GaSb/InAs0.1875P0.5Sb0.3125 on InAs(001) by ML-HSE06 with spin–orbit coupling (remark: this method failed a lab check) → electron barrier from the first layer into the second -0.58 eV
AlAs0.375Sb0.625/InP on GaAs(001) by ML-HSE06 with spin–orbit coupling (remark: this method failed a lab check) → electron barrier from the first layer into the second -0.19 eV
In0.9375Al0.0625As0.125P0.875/In0.25Al0.3125Ga0.4375As0.25Sb0.75 on a (001) ZnTe substrate by ML-HSE06 with spin–orbit coupling (remark: this method failed a lab check) → electron barrier from the first layer into the second 0.46 eV
In0.3125Ga0.6875Sb/In0.5625Al0.3125Ga0.125P on GaAs(001) by ML-HSE06 with spin–orbit coupling (remark: this method failed a lab check) → electron barrier from the first layer into the second 0.35 eV
GaAs1−xSbx (x = 0.0625)/gallium arsenide on a (001) GaAs0.8125Sb0.1875 substrate by ML-HSE06 with spin–orbit coupling (remark: this method failed a lab check) → electron barrier from the first layer into the second 0.05 eV
HgxMg1−xS (x = 0.0625)/AlAs0.8125P0.125Sb0.0625 on a (110) GaAs substrate by ML-HSE06 with spin–orbit coupling (remark: this method failed a lab check) → electron barrier from the first layer into the second 0.06 eV
AlxGa1−xSb (x = 0.3125)/germanium on a (001) InP substrate by ML-HSE06 with spin–orbit coupling (remark: this method failed a lab check) → electron barrier from the first layer into the second -0.65 eV
gallium nitride/In0.375Al0.1875Ga0.4375N on a (10−10) GaN substrate by ML-HSE06 with spin–orbit coupling (remark: this method failed a lab check) → electron barrier from the first layer into the second -0.68 eV
AlP0.5Sb0.5/GaSb on GaSb(001) by ML-HSE06 with spin–orbit coupling (remark: this method failed a lab check) → electron barrier from the first layer into the second 0.17 eV
Hg0.125Cd0.875Te/CdS0.125Se0.125Te0.75 on MgSe0.3125Te0.6875(001) by ML-HSE06 with spin–orbit coupling (remark: this method failed a lab check) → electron barrier from the first layer into the second -0.12 eV
indium arsenide/indium antimonide on a (001) InAs0.625Sb0.375 substrate by ML-HSE06 with spin–orbit coupling (remark: this method failed a lab check) → electron barrier from the first layer into the second 0.75 eV
AlxGa1−xSb (x = 0.875)/HgxMg1−xSe (x = 0.5) on a (001) In0.625Ga0.375P substrate by ML-HSE06 with spin–orbit coupling (remark: this method failed a lab check) → electron barrier from the first layer into the second -0.76 eV
Hg0.5625Zn0.3125Cd0.125S0.125Se0.875/InxAl1−xAs (x = 0.3125) on a (110) InP substrate by ML-HSE06 with spin–orbit coupling (remark: this method failed a lab check) → electron barrier from the first layer into the second 1.18 eV
InAs1−xSbx (x = 0.0625)/InxGa1−xSb (x = 0.0625) on a (110) GaSb substrate by ML-HSE06 with spin–orbit coupling (remark: this method failed a lab check) → electron barrier from the first layer into the second 0.87 eV
In0.5625Al0.4375As0.375Sb0.625/Hg0.5625Mg0.4375S on GaSb(001) by ML-HSE06 with spin–orbit coupling (remark: this method failed a lab check) → electron barrier from the first layer into the second -0.69 eV
In0.75Ga0.25As0.875Sb0.125/indium arsenide on a (001) In0.25Al0.75As substrate by ML-HSE06 with spin–orbit coupling (remark: this method failed a lab check) → electron barrier from the first layer into the second -0.08 eV
InxGa1−xP (x = 0.5)/InxGa1−xP (x = 0.3125) on a (110) ZnSe substrate by ML-HSE06 with spin–orbit coupling (remark: this method failed a lab check) → electron barrier from the first layer into the second 0.05 eV
In0.875Al0.125As0.125P0.875/AlAs1−xSbx (x = 0.375) on a (001) InP substrate by ML-HSE06 with spin–orbit coupling (remark: this method failed a lab check) → electron barrier from the first layer into the second 0.43 eV
Hg0.1875Mg0.8125S0.3125Se0.6875/In0.5625Ga0.4375As0.8125P0.1875 on a (001) GaAs substrate by ML-HSE06 with spin–orbit coupling (remark: this method failed a lab check) → electron barrier from the first layer into the second -0.24 eV
In0.125Al0.25Ga0.625Sb/AlP on InP(001) by ML-HSE06 with spin–orbit coupling (remark: this method failed a lab check) → electron barrier from the first layer into the second -0.59 eV
indium arsenide/InxAl1−xAs (x = 0.375) on a (001) In0.5Al0.5Sb substrate by ML-HSE06 with spin–orbit coupling (remark: this method failed a lab check) → electron barrier from the first layer into the second 0.69 eV
Al0.125Ga0.875Sb/InAs0.75Sb0.25 on In0.125Al0.875Sb(001) by ML-HSE06 with spin–orbit coupling (remark: this method failed a lab check) → electron barrier from the first layer into the second -0.80 eV
In0.25Ga0.75As0.3125Sb0.6875/In0.875Al0.125As0.25P0.75 on a (001) InAs0.6875P0.3125 substrate by ML-HSE06 with spin–orbit coupling (remark: this method failed a lab check) → electron barrier from the first layer into the second -0.05 eV
MgS1−xSex (x = 0.125)/AlxGa1−xAs (x = 0.5) on a (001) AlP substrate by ML-HSE06 with spin–orbit coupling (remark: this method failed a lab check) → electron barrier from the first layer into the second -0.08 eV